These calculated values have been blurred a little, so none is exact.

With exchange and correlation described by approximate r²SCAN+rVV10 with HSE06 band edges, the ΔEc (film relative to the substrate) for Pnnm RuP2(101) on F-43m InAs(100) is about 1.1 eV.
As for SrF₂(111) (Fm-3m)/SrCaSi(001) (Pnma), the ΔEc (film relative to the substrate) with approximate r²SCAN+rVV10 with HSE06 band edges comes out at 1.19 eV.
Entry for Sb₂Se₃(100) (Pnma)/LaCuO₂(01-12) (R-3m): approximate r²SCAN+rVV10 with HSE06 band edges ΔEc (film relative to the substrate) = -2.13 eV.
Q: What is the approximate r²SCAN+rVV10 with HSE06 band edges ΔEc (film relative to the substrate) for Sr₂B₂O₅(001) (P2₁/c)/CdZnTe₂(100) (P-4m2) [zincblende (110)]? A: about 2.4 eV.
Q: What is the approximate r²SCAN+rVV10 with HSE06 band edges ΔEc (film relative to the substrate) for Ca₂Ge(001) (Pnma)/Nd₂O₂Te(101) (I4/mmm) (remark: 4f levels left out)? A: about 0.38 eV.
The value we adopt for the approximate r²SCAN+rVV10 with HSE06 band edges ΔEc (film relative to the substrate) of Ba₃P₄(010) (Fdd2)/MgCl₂(0001) (P-3m1) is -0.36 eV.
Within approximate r²SCAN+rVV10 with HSE06 band edges, the ΔEc (film relative to the substrate) for SnF₃(111) (Fm-3m)/Mg₂Si(111) (Fm-3m) comes to about 0.43 eV.
Density functional theory with approximate r²SCAN+rVV10 with HSE06 band edges puts the ΔEc (film relative to the substrate) for AlGaAs₂(112) (P-4m2) [zincblende (110)]/MgAl₂O₄(110) (Fd-3m) at -1.41 eV.
The approximate r²SCAN+rVV10 with HSE06 band edges prediction for the ΔEc (film relative to the substrate) of SrCl₂(111) (Fm-3m)/InGaSb₂(100) (P-4m2) [zincblende (110)] is about 2.86 eV.
Our approximate r²SCAN+rVV10 with HSE06 band edges estimate of the ΔEc (film relative to the substrate) for MnSe(100) (Fm-3m)/BaSrTi₂O₆(110) (I4mm) [perovskite (100)] is 1.9 eV.
Going by approximate r²SCAN+rVV10 with HSE06 band edges, the ΔEc (film relative to the substrate) for Ba₂NF(0001) (R-3m)/CaF₂(111) (Fm-3m) should be -1.03 eV.
Within approximate r²SCAN+rVV10 with HSE06 band edges, the ΔEc (film relative to the substrate) for V₂O₅(001) (P2₁/m)/InSb(110) (F-43m) comes to -0.20 eV.
Turning to Cm AlGa3N4(010) [wurtzite (11-20)] on Pmc21 InGaN2(010) [wurtzite (10-10)], the approximate r²SCAN+rVV10 with HSE06 band edges ΔEc (film relative to the substrate) amounts to 2.11 eV.
Method: approximate r²SCAN+rVV10 with HSE06 band edges; property: ΔEc (film relative to the substrate); structure: Ga₂O₃(100) (C2/m)/Li₂PdO₂(001) (Immm); value: -0.9 eV.
Here the ΔEc (film relative to the substrate) for MgO(100) (Fm-3m)/CaMg₂Sb₂(10-11) (P-3m1) is given by approximate r²SCAN+rVV10 with HSE06 band edges as about 2.48 eV.
Evaluating the ΔEc (film relative to the substrate) for MoTe₂(0001) (P6₃/mmc)/ZnAl₂S₄(111) (Fd-3m) with approximate r²SCAN+rVV10 with HSE06 band edges gives about -1.38 eV.
This section concerns GaF₃(01-12) (R-3c)/K₂Pt(111) (Fm-3m), whose ΔEc (film relative to the substrate) in approximate r²SCAN+rVV10 with HSE06 band edges is about -1.6 eV.
